ML-r²SCAN+U gives Co2P5O16 (space group P2/c) a bulk modulus B of 42.7 GPa.
ML-r²SCAN+rVV10 gives CsAlCl3 (space group R-3m) a bulk modulus B of 15.1 GPa.
ML-r²SCAN+U+rVV10 gives Fe6Ti4Ra3Ba3Sb2O28 (space group R3m) a bulk modulus B of 150 GPa.
ML-r²SCAN+rVV10 gives C15H9F9Sn (space group P-1) a bulk modulus B of 12.0 GPa.
ML-DFT (r2SCAN) predicts that KZn2GaO4 (space group I-42m) has a bulk modulus B of 106 GPa.
ML-DFT (r2SCAN) gives Ca24MgIr7O48 (space group P-1) a bulk modulus B of 115 GPa.
ML-DFT (r2SCAN) gives InZn3Ca (space group Cmme) a bulk modulus B of 58 GPa.
ML-r²SCAN+rVV10 predicts that MoSb2S (space group P2_1/m) has a bulk modulus B of 59 GPa.
ML-DFT (PBEsol) gives PdAgW (space group R-3m) a bulk modulus B of 191 GPa.
ML-DFT (r2SCAN) gives AlAuSi2 (space group P2_1/m) a bulk modulus B of 98 GPa.
ML-DFT (r2SCAN) gives Al10V3W9Au2 (space group P-1) a bulk modulus B of 191 GPa.
ML-DFT (r2SCAN) gives WCr7Sr8O32 (space group P1) a bulk modulus B of 63 GPa.